CaMgSe2 (space group P4/mmm) / ML-DFT-r2SCAN / bulk elastic modulus: 58 GPa
PbTlF7 (space group Imma) / ML-DFT-r2SCAN / electronic part of the relative permittivity at the r²SCAN level: 2.66
Zr2PbC (space group P63/mmc) / ML-r2SCAN+rVV10 / predicted bandgap: 0.00 eV
NpNi3PdSe9 (space group R3) / ML-DFT-r2SCAN (remark: without LO-TO splitting) / highest Γ-point phonon frequency: 241 1/cm